ML estimates for materials that may not exist:

Formula & Symmetry & Functional & Predicted least direct gap with spin-orbit coupling [eV] \\
\hline
Br5 Cd1 K2 Rb1 & No. 1 & ML-hybrid DFT (HSE06) & 4.2 \\
rhombohedral Tl$_2$HgSiS$_4$ & R3m & ML-r²SCAN+rVV10 & 1.4 \\
monoclinic actinium bismuth gold selenide Ac$_9$Bi$_3$Au$_4$Se$_{24}$ & C2/m & ML-GW (G₀W₀@r²SCAN) & 1.3 \\
triclinic yttrium rhenium rhodium selenide Y$_3$ReRhSe$_9$ & P-1 & ML-hybrid DFT (HSE06) & 0.7 \\
triclinic K$_2$GeTe$_4$ & P-1 & ML-hybrid DFT (HSE06) & 1.5 \\
rhombohedral cobalt tin oxide Co$_2$Sn$_3$O$_3$ & R-3 & ML-DFT (r2SCAN) & 0.7 \\
monoclinic rubidium tin chloride RbSn$_5$Cl$_{11}$ & C2/m & ML-r²SCAN+rVV10 & 3.1 \\
OsTe4S4F20 & P-1 & ML-r²SCAN+rVV10 & 1.1 \\
tetragonal hafnium rhodium indium antimonide Hf$_2$Rh$_2$InSb & I-42d & ML-hybrid DFT (HSE06) & 1.1 \\
orthorhombic CaSc$_2$SiN$_4$ & Cmcm & ML-GW (G₀W₀@r²SCAN) & 2.7 \\
Ca3Sn2O7 & I4/mmm & ML-hybrid DFT (HSE06) & 4.5 \\
monoclinic rubidium vanadium oxide Rb$_5$VO$_6$ & C2/m & ML-DFT (r2SCAN) & 1.8 \\